The following values are all machine-learning estimates of the named functional's results, rather than calculations or measurements. Some random noise has been added.

We consider a complex of the Cr_Si substitutional defect and Cu substituting for Ge at nearest-neighbour separation in SiGe, ordered as zinc blende (the real alloy is random), for which the ML-predicted HSE06 binding energy (drop in energy from two distant neutral defects to one neutral pair) is 0.6 eV.
Question: For the nearest-neighbour pair of substitutional Ge on the Si site and Pt substituting for Si in silicon, what is the association energy (energy released on pairing, with all species neutral) in ML-predicted HSE06? Answer: 0.0 eV.
Entry for Na substituting for Si immediately neighbouring a single C atom replacing Ge in SiGe (F-43m): ML-predicted HSE06 pair binding strength (energy by which the neutral pair lies below its separate neutral constituents) = 1.43 eV.
If you need the binding energy (energy released when two neutral defects form a neutral pair) for a pair of adjacent defects in SiGe (F-43m) comprising interstitial Al and an interstitial S atom, ML-predicted HSE06 gives about 1.69 eV.
At the ML-predicted HSE06 level, the neutral-pair binding energy (positive when the pair is more stable than its separate neutral parts) for S at an interstitial site directly beside one Zr atom in an interstitial position in SiGe is about 1.2 eV.
Within the ML-predicted HSE06 approximation, the binding energy (neutral pair relative to its separate neutral parts, positive if bound) for interstitial Zr next to one B atom in place of a host Ge atom in germanium takes the value about 1.3 eV.
For a pair of adjacent defects in SiGe (F-43m) comprising Fe on the Ge sublattice and one Be atom in place of a host Si atom, the pair binding energy (energy of the isolated neutral defects minus that of the neutral pair) expected from ML-predicted HSE06 is about 0.3 eV.
Applied to a vacant site bordered by one Bi and two B in substitutional positions in germanium, ML-predicted HSE06 gives the total complex binding energy (summed formation energies of the neutral constituents minus that of the neutral cluster) as 2.0 eV.
For the pair dissociation energy (energy needed to split the neutral pair into isolated neutral defects) for the In_Ge substitutional defect and Te on the Ge sublattice on neighbouring sites in germanium, the ML-predicted HSE06 value is 1.93 eV.
Property: neutral-state binding energy; system: the first-neighbour pair formed by an interstitial Pt atom and the Ta-on-Ge substitution in SiGe (F-43m); ML-predicted HSE06 value: about 2.6 eV.
